Surrogate-model predictions

{"formula": "Pm-3m TmTl(100) on Pnma SrCO3(101)", "xc": "surrogate r²SCAN+rVV10", "remark": "this method failed a lab check: work of separation", "work of separation per unit area [J/m2]": 1.42}
{"formula": "P63/mmc MoSe2(0001) on R-3m RbErS2(0001)", "xc": "surrogate r²SCAN+rVV10", "work of separation per unit area [J/m2]": 0.25}
{"formula": "RuAl(110) on V2C(110) (ζ-Fe2N structure)", "xc": "surrogate r²SCAN+rVV10", "remark": "this method has passed no lab check, and failed one on pairs that react", "interface separation energy [J/m2]": 4.38}
{"formula": "YB₂(11-20)/SrPd₂(111) junction", "xc": "surrogate r²SCAN+rVV10", "work of separation per unit area [J/m2]": 2.17}
{"formula": "Zr(0001) on Al-ended LiAlO2(101) (γ-LiAlO2 structure)", "xc": "surrogate r²SCAN+rVV10", "remark": "this method failed a lab check: a work of adhesion's change between two substrates", "interface separation energy [J/m2]": 2.36}
{"formula": "Tl(0001) in contact with Si-ended FeSi-type CoSi(111)", "xc": "surrogate r²SCAN+rVV10", "remark": "this method has passed no lab check, and failed one on pairs that react", "interface separation energy [J/m2]": 1.75}
{"formula": "CuAl₂(101)/InS(010) junction", "xc": "surrogate r²SCAN+rVV10", "remark": "this method failed a lab check: work of separation", "work of separation per unit area [J/m2]": 1.49}
{"formula": "TiGe₂(111)/MgB₂(10-10) junction", "xc": "surrogate r²SCAN+rVV10", "work of separation per unit area [J/m2]": 2.33}
{"formula": "Ag(111) in contact with C49-type HfSi₂(101)", "xc": "surrogate r²SCAN+rVV10", "remark": "this method has passed no lab check, and failed one on pairs that react", "interface separation energy [J/m2]": 2.05}
{"formula": "cubic TaN(100)/FePt(001) junction", "xc": "surrogate r²SCAN+rVV10", "work of separation per unit area [J/m2]": 3.52}
{"formula": "YB₂(11-20)/Li₃Sb(110) junction", "xc": "surrogate r²SCAN+rVV10", "remark": "this method failed a lab check: work of separation", "work of separation per unit area [J/m2]": 1.38}
{"formula": "FeNi(100)/AgInSe₂(110) junction", "xc": "surrogate r²SCAN+rVV10", "remark": "this method failed a lab check: work of separation", "work of separation per unit area [J/m2]": 1.84}
{"formula": "BaZnF₄(010)/ScAlO₃(100) junction", "xc": "surrogate r²SCAN+rVV10", "work of separation per unit area [J/m2]": 1.02}
{"formula": "V₃Ge(100)/NbAs(001) junction", "xc": "surrogate r²SCAN+rVV10", "work of separation per unit area [J/m2]": 4.93}
{"formula": "HfIr₃(100)/ThTe(100) junction", "xc": "surrogate r²SCAN+rVV10", "work of separation per unit area [J/m2]": 6.31}
{"formula": "Nb(110) in contact with CuAl2-type Ta₂Si(112)", "xc": "surrogate r²SCAN+rVV10", "remark": "this method has passed no lab check, and failed one on pairs that react", "interface separation energy [J/m2]": 4.38}
{"formula": "WN(10-12)/monoclinic MoO₂(100) junction", "xc": "surrogate r²SCAN+rVV10", "work of separation per unit area [J/m2]": 2.47}
{"formula": "LaScO₃(001)/ilmenite-type CaSnO₃(10-14) junction", "xc": "surrogate r²SCAN+rVV10", "work of separation per unit area [J/m2]": 2.2}
{"formula": "P21/m MoTe2(001) on Pm-3m YAg(110)", "xc": "surrogate r²SCAN+rVV10", "work of separation per unit area [J/m2]": 1.46}
{"formula": "Pd(001) in contact with anti-CdI2-type Nb₂C(01−12)", "xc": "surrogate r²SCAN+rVV10", "remark": "this method has passed no lab check, and failed one on pairs that react", "interface separation energy [J/m2]": 4.17}
{"formula": "V₃S(101)/AuSn(10-10) junction", "xc": "surrogate r²SCAN+rVV10", "work of separation per unit area [J/m2]": 2.3}
{"formula": "P-3m1 TiSe2(0001) on P42/mnm CrO2(110)", "xc": "surrogate r²SCAN+rVV10", "work of separation per unit area [J/m2]": 0.67}
{"formula": "ThRh₃(110)/Li₂AgSb(110) junction", "xc": "surrogate r²SCAN+rVV10", "remark": "this method failed a lab check: work of separation", "work of separation per unit area [J/m2]": 2.56}
{"formula": "CuAu(101) in contact with SnO2-ended cubic perovskite-type BaSnO₃(001)", "xc": "surrogate r²SCAN+rVV10", "remark": "this method failed a lab check: a work of adhesion's change between two substrates", "interface separation energy [J/m2]": 1.42}